MnSn2Br6 in C2/m was studied in ML-r2SCAN+U+rVV10, where its ΔE_f equals -0.94 eV per atom.